Approximate values: calculated results with some random noise added.

In the approximate HSE06 hybrid DFT description of a defect pair of interstitial oxygen and phosphorus incorporated on the carbon sublattice (O(i)–P(C)) in 4H-silicon carbide, the pairing energy (positive if bound) for neutral pair from neutral constituents is about -0.3 eV.
In approximate HSE06 hybrid DFT, the energy barrier for three-dimensional migration associated with migration of the hafnium interstitial in silicon (q = 0, unpaired electrons: 2) (remark: If the spin changes on the way, to 0 unpaired electrons, the barrier in HSE06 could be as low as 2.17 eV) is about 2.41 eV.
The approximate HSE06 hybrid DFT prediction for the Em along [0 1 0] of migration of the helium interstitial in gallium oxide (C2/m, β-phase, q = 0) is about 0.1 eV.
Within approximate r2SCAN meta-GGA, the pairing energy (positive if bound) for Hf(Al) (q = +1) + Zr(Al) (q = +1) → (Hf(Al)–Zr(Al)) (q = +2) for a defect pair of zirconium incorporated on the aluminum sublattice and hafnium incorporated on the aluminum sublattice (ZrAl–HfAl) in corundum (alumina) comes to about -0.32 eV.
In the case of the aluminum–vacancy pair moving on the niobium sublattice in niobium, the activation energy of diffusion from approximate r2SCAN meta-GGA is about 2.9 eV.
Here the ΔE_seg (Si0.5Ge0.5 bulk → interface) for sulfur substituted for germanium or silicon at the interface of Si0.5Ge0.5 grown on Si(110) (1.19×10¹⁴ per cm²) (remark: the alloy is an ordered stand-in) is given by approximate r2SCAN meta-GGA as about 0.0 eV.
The entry for a defect pair of the zirconium vacancy and fluorine incorporated on the oxygen sublattice (VZr–FO) in zirconium silicate (I4_1/amd) records the approximate HSE06 hybrid DFT (−/3−) defect level below the bottom of the conduction band as 5.04 eV.
Approximate r2SCAN meta-GGA puts the activation energy of diffusion for the magnesium–vacancy pair moving on the platinum sublattice in platinum at 1.7 eV.
The valence-band edge of SnSe above that of ZrS2 for 1L-ZrS2/1L-SnSe (remark: unreliable, as it has next to no gap; this method failed a lab check: barrier for holes), according to approximate r2SCAN+rVV10 with HSE06 band edges, is about 1.87 eV.
System: a Σ7(123) grain boundary in Mo, second form, with C in hole 1 and C for its tight atom; functional: approximate r2SCAN meta-GGA; average segregation energy per defect: -2.38 eV.
